Estimates, from a fitted model

For each compound: ML-estimated bandgap [eV]; ML-estimated volume per atom [Å³]; ML-estimated Debye temperature [K]; ML-estimated melting point [kelvin]
Ag2AlGaTe4 1.7, 30, 180, 1100
Cd0.36Cu0.64Br 2.9, 25, 150, 710
EuIr0.8Rh3.2In2Ge4 0.27, 18.4, 270, 1500
SrSb 0.45, 36, 210, 1500
Pb0.9Sr0.1Se 0.43, 29, 170, 1300
HfS1.9Te0.1 (No. 164) 1.5, 23, 230, 1700
Cs2AgBi0.29Sb0.71Br6 2.1, 36, 140, 810
Mg3As1.25P0.75O8 6.2, 11.6, 570, 1600
BaSi4S9 3.8, 23, 290, 1200
Na2Ta4S4O19 4.1, 13.9, 330, 1200
La0.7Tb0.3Cd3Sb3 0.18, 29, 190, 1100
Cs2BaTa2O7 (No. 139) 3.7, 16.6, 300, 1700
RbN(HO2)2 4.5, 13.0, 230, 510
NaIn(NO3)4 4.3, 13.6, 270, 560
Nb2GeTe4 0.23, 26, 210, 1400
TlC3.98Ge0.02O2N2H3S 2.9, 13.0, 210, 570
Ga0.96Co0.04N 3.0, 11.5, 610, 2200
BaLiVO4 (No. 62) 3.7, 14.4, 350, 1500
Tl0.3Cu2.7SbS4 1.0, 20, 270, 880
SrAs4Rh2O14 2.2, 13.0, 390, 1300
Ca9Eu4W3Br6O21 2.6, 16.7, 300, 1700
SrMn2N2 1.0, 14.1, 420, 1700
TlCuS3P 2.2, 22, 200, 860
Si0.76SO0.24 3.8, 23, 270, 930